Machine-learning estimates for materials that may not exist (not first-principles results).

Calculations on the (11-21) surface of Ga2Pd3Y (space group No. 191) with ML-r²SCAN yield a specific surface energy of 1.29 J/m².